Properties predicted by machine learning for possibly hypothetical materials (not simulated directly).

ML-r2SCAN+rVV10 run on La3Sb2S (Immm, No. 71) finished: Drude plasma frequency = 3.22 eV
ML-DFT-r2SCAN run on Sn3PtU (Cmmm, No. 65) finished: Drude plasma frequency = 2.58 eV
ML-DFT-r2SCAN run on BiGe3 (I4/mmm, No. 139) finished: Drude plasma frequency = 8.32 eV
ML-DFT-r2SCAN run on Ba7Zr3FeCu7Si7 (Pm) finished: Drude plasma frequency = 1.45 eV